Values estimated by a neural network for known or invented materials (not simulated directly).

When an I4/m Nb5Te4 (110) contact to R-3m Bi2GeTe4 (0001) is calculated with ML-r²SCAN+rVV10 with HSE06 band edges (remark: this method failed a lab check), the electron Schottky barrier is -0.52 eV.
When R-3m LiPb(11-20) on P42/mnm MgTa2O6(100) is calculated with ML-r²SCAN+rVV10 with HSE06 band edges (remark: this method failed a lab check), the electron Schottky barrier is 0.28 eV.
We ran ML-r²SCAN+rVV10 with HSE06 band edges on Pm-3m BaMoO3(100) on Pa-3 FeS2(100) (remark: this method failed a lab check) and found that its electron Schottky barrier is 0.32 eV.
We ran ML-r²SCAN+rVV10 with HSE06 band edges on I41md TaAs(103) on Im-3 IrSb3(110) (remark: this method failed a lab check) and found that its electron Schottky barrier is 0.72 eV.
When a Pm-3m YMg (100) contact to P21/c HfO2 (10-1) is calculated with ML-r²SCAN+rVV10 with HSE06 band edges (remark: this method failed a lab check), the electron Schottky barrier is 0.99 eV.
When a Fm-3m TiN (100) contact to I41/a BaMoO4 (101) is calculated with ML-r²SCAN+rVV10 with HSE06 band edges (remark: this method failed a lab check), the electron Schottky barrier is 0.39 eV.
We ran ML-r²SCAN+rVV10 with HSE06 band edges on a Fd-3m TiW (100) [bcc (100)] contact to C2221 Y3TaO7 (110) (remark: this method failed a lab check) and found that its electron Schottky barrier is 0.73 eV.
When I41md TaP(001) on R-3m Ca2PI(0001) is calculated with ML-r²SCAN+rVV10 with HSE06 band edges (remark: this method failed a lab check), the electron Schottky barrier is 1.09 eV.
When a P63/mmc V2AlC (0001) contact to P42/nmc ZrO2 (100), fit 2 is calculated with ML-r²SCAN+rVV10 with HSE06 band edges (remark: this method failed a lab check), the electron Schottky barrier is 0.92 eV.
We ran ML-r²SCAN+rVV10 with HSE06 band edges on a Pnma Ni2Si (100) contact to Pbca PdSe2 (001) (remark: this method failed a lab check) and found that its electron Schottky barrier is 0.33 eV.
When I4/mmm In(110) on I4/m XeBrF7(112) is calculated with ML-r²SCAN+rVV10 with HSE06 band edges (remark: this method failed a lab check), the electron Schottky barrier is 1.09 eV.
When an I4/mmm Hf3Te2 (001) contact to Pnma LaRhO3 (001) is calculated with ML-r²SCAN+rVV10 with HSE06 band edges (remark: this method failed a lab check), the electron Schottky barrier is 1.00 eV.
We ran ML-r²SCAN+rVV10 with HSE06 band edges on a Pm-3m ZrRu (110) contact to R-3m NaHF2 (01-12) (remark: this method failed a lab check) and found that its electron Schottky barrier is 1.85 eV.
We ran ML-r²SCAN+rVV10 with HSE06 band edges on P63/mmc Nb2GaC(0001) on P212121 As2O5(100), fit 2 (remark: this method failed a lab check) and found that its electron Schottky barrier is 0.00 eV.
We ran ML-r²SCAN+rVV10 with HSE06 band edges on a Pm-3m LaPd3 (100) contact to Fd-3m Lu2Ti2O7 (100) (remark: this method failed a lab check) and found that its electron Schottky barrier is 0.70 eV.
When a Cmcm NbB (010) contact to R-3c Al2O3 (01-12) is calculated with ML-r²SCAN+rVV10 with HSE06 band edges (remark: this method failed a lab check), the electron Schottky barrier is 3.40 eV.
We ran ML-r²SCAN+rVV10 with HSE06 band edges on I4/mmm WSi2(101) on Fm-3m Cs2ZrCl6(111) (remark: this method failed a lab check) and found that its electron Schottky barrier is 1.78 eV.
We ran ML-r²SCAN+rVV10 with HSE06 band edges on a Fm-3m Ag (110) contact to Pnma Sb2Se3 (100) (remark: this method failed a lab check) and found that its electron Schottky barrier is 0.24 eV.
When a C2/m CuAl (001) contact to I41/amd YPO4 (110), fit 2 is calculated with ML-r²SCAN+rVV10 with HSE06 band edges (remark: this method failed a lab check), the electron Schottky barrier is 2.49 eV.
When a Pm-3m TiRu (100) contact to P63/m Si3N4 (10-10) is calculated with ML-r²SCAN+rVV10 with HSE06 band edges (remark: this method failed a lab check), the electron Schottky barrier is 3.17 eV.
We ran ML-r²SCAN+rVV10 with HSE06 band edges on an I4/mmm Gd2BiO2 (001) contact to P42/nmc HfO2 (100) (remark: this method failed a lab check; 4f levels left out) and found that its electron Schottky barrier is 1.28 eV.
When Immm Ti3B4(001) on I41/a SrZnF4(001) is calculated with ML-r²SCAN+rVV10 with HSE06 band edges (remark: this method failed a lab check), the electron Schottky barrier is 0.91 eV.
When P4/mmm TiAl(110) on Pnma YCoS2(100), fit 3 is calculated with ML-r²SCAN+rVV10 with HSE06 band edges (remark: this method failed a lab check), the electron Schottky barrier is 0.43 eV.
We ran ML-r²SCAN+rVV10 with HSE06 band edges on a Fm-3m HfB12 (111) contact to P-3m1 Ag2BaS2 (0001) (remark: this method failed a lab check) and found that its electron Schottky barrier is 0.57 eV.